Predictions of a model fitted to DFT (not first-principles results):

the Pd host with In solute at T = 650 K was studied in ML-DFT-r2SCAN, where its Gibbs energy of GB segregation equals -0.10 eV. CdS/Hg₀.₃₁₂₅Mg₀.₆₈₇₅S₀.₈₇₅Te₀.₁₂₅ (substrate: GaSb(110)) was studied in ML-HSE06 + SOC (remark: this method failed a lab check), where its valence band offset Ev(CdS) − Ev(Hg₀.₃₁₂₅Mg₀.₆₈₇₅S₀.₈₇₅Te₀.₁₂₅) equals -0.28 eV. Within ML-r2SCAN+rVV10, the (001) facet of ScTl₆Sn₆PO₂₅ in Pmmn is found to have an IP of 7.17 eV. SrZr₀.₇₅Sn₀.₂₅O₃/Y₀.₅Bi₀.₅ScO₃ (substrate: BiLuO₃(001)) was studied in an ML model of a dielectric-dependent hybrid + SOC (remark: this method failed a lab check), where its valence band offset Ev(SrZr₀.₇₅Sn₀.₂₅O₃) − Ev(Y₀.₅Bi₀.₅ScO₃) equals -1.22 eV.